Predictions of a model fitted to DFT for real and hypothetical materials:

| Crystal | Space group | Case | Method | Remark | Result |
|---|---|---|---|---|---|
| Ca3AsF3 | Pm-3m, no. 221 | - | ML-DFT-r2SCAN | - | electronic permittivity by r2SCAN 4.09 |
| H6C7N2 | P312, no. 149 | (0001) surface | ML-r²SCAN+rVV10 | - | surface energy 0.10 J/m2 |
| Y3Ga on HfO2 | - | - | ML-DFT-r2SCAN | a learned potential made the glass; this method failed a lab check | effective work function 3.27 eV |
| HfMnSi2 | R3m | Mn and Si on each other's sites, charge: 0 | ML-DFT-r2SCAN | - | energy to exchange two nearby atoms 2.10 eV |
| Be4Cu6Ni3Sb2O18 | Cm | - | ML-DFT-HSE06 | - | predicted band gap 2.90 eV |
| Li3Ce2AgSe6 | C2/m | Ho on Ag's site, in the growth that favours it most | ML-r²SCAN+rVV10 with HSE06 band edges | further charges may be stable | formation energy with Fermi level in mid gap 0.43 eV |
| amorphous Sb31In10Te59 | - | - | ML-r²SCAN+rVV10 | a learned potential made the glass | formation energy -0.07 eV/atom |
| junction between In0.75Ga0.25As and In0.75Ga0.25P, (110) orientation, at the in-plane lattice constant of InP | - | - | ML-HSE06 with spin–orbit coupling | this method failed a lab check | hole barrier from the first layer into the second 0.47 eV |
| Sr5Pt2O9 | P321, no. 150 | one strontium and one platinum atom with their lattice sites swapped, charge: 0 | ML-DFT-r2SCAN | - | energy to exchange two nearby atoms 3.32 eV |
| C18H10InN6Sb | Pnnm, no. 58 | - | ML-r²SCAN+rVV10 | - | bulk modulus 16.5 GPa |
| SnGe2O6 | P4_2/mnm, no. 136 | (101) surface | ML-DFT-r2SCAN | - | ionization potential 8.04 eV |
| Fm-3m Rh(100) on Pnma AlO2H(100) | - | - | ML-r²SCAN+rVV10 with HSE06 band edges | this method failed a lab check | electron barrier 3.65 eV |
| amorphous SiO2/HfO2 with an oxide layer of 75% Lu and 25% Sc | - | - | ML-DFT-r2SCAN | a learned potential made the glass; this method failed a lab check; the HfO2 is largely crystalline | threshold shift -0.216 V |
| Rb2SCl6 | Fm-3m, no. 225 | - | ML-r²SCAN+rVV10 | - | hole mass 2.17 m_e |
| Re(0001) on KMgF3(110) (cubic perovskite structure) | - | - | ML-r²SCAN+rVV10 | this method failed a lab check | work of separation 0.64 J/m² |
| Y3AsSe2 | Immm, no. 71 | - | ML-DFT (LDA) | - | formation energy -1.94 eV/atom |